Estimates from a network trained on simulations for known or invented materials

ML-r²SCAN run on lanthanum tantalum oxide LaTaO4 (Cmc21, No. 36), at 300 kelvin finished: coherences' conductivity κ_C as a percentage of total lattice thermal conductivity = 24.5
ML-r²SCAN and r²SCAN+rVV10 run on InBr3 (C2/m) finished: refractive index = 1.95
ML-r²SCAN run on CaLaGa4 intermetallic (Immm, No. 71) finished: product of resistivity and electron mean free path along the least favourable axis = 47.9 ×10⁻¹⁶ Ω m²
ML-r²SCAN+rVV10 run on Hf2Nb5Tc2Ir3 intermetallic (P1, No. 1) finished: cohesive energy (E_coh) = 7.41 eV per atom